ML-r2SCAN predicts that the (0 0 1) facet of VInNdN₃ (P2₁/c) has a vacuum work function of 3.89 eV.

ML-r2SCAN gives a largely disordered BeIr gate electrode on a-HfO₂, with 2 interfacial O atoms per nm² (remark: a learned potential made the glass; this method failed a lab check) a Φm,eff of 4.45 eV.

ML-r2SCAN gives the Ti₂Pd₃/SiGe(100) interface a γ_int of 0.12 J/m^2.

ML-r2SCAN gives Al5Sb3TeSe3O3 (Pmm2) a predicted bandgap energy of 0.21 eV.

ML-r2SCAN gives Al2CoSb8Te2Se14 (R3m) an electronic dielectric constant of 14.9.

ML-r2SCAN+rVV10 predicts that ThAg₂Cl₅ (Cmcm) has an E_form of -1.64 eV atom⁻¹.

ML-HSE06 predicts that the (0 1 0) facet of ZnCdO₂ (Pna2₁) (from the bulk band edges) has a valence band maximum below the vacuum level of 6.66 eV.

ML-r2SCAN+rVV10 predicts that amorphous Y55Hf34Al11 oxynitride with 19% N (remark: a learned potential made the glass) has a Young's modulus E of 125 GPa.